Surrogate-model predictions

estimated r²SCAN+rVV10 predicts that a film of H-phase Ti2AlN(0001) on tetragonal TiAl3(112) has an ideal work of separation (W_sep) of 3.95 J/m^2. estimated r²SCAN+rVV10 gives I4/m Ti5Te4(100) on F-43m CdTe(110) (remark: this method failed a lab check: work of separation) an ideal work of separation (W_sep) of 0.22 J/m^2.